ML-r²SCAN+rVV10 with HSE06 band edges predicts that an interstitial H atom in Rb<sub>3</sub>NbS<sub>4</sub> [Pnma, no. 62] (Δμ at the growth limit of lowest defect ΔH<sub>f</sub>) (remark: further charges may be stable) has a defect formation energy of the 0 charge state for E<sub>F</sub> at the valence band edge of 2.11 eV. ML-DFT-r2SCAN predicts that Y<sub>14</sub>BiAsSe<sub>17</sub>O<sub>7</sub> [P1, no. 1] has a predicted band gap volume deformation potential of 0.62 eV. ML-DFT-r2SCAN predicts that Sc<sub>2</sub>InSi<sub>2</sub>NiBiPd<sub>6</sub> [Pmm2, no. 25] has a real permittivity ε′ at 633 nm of -1.1. ML-DFT-r2SCAN predicts that AlInFe<sub>6</sub>O<sub>12</sub> [Fmmm, no. 69] has a phonon free energy at 50 K of 69.5 meV atom⁻¹.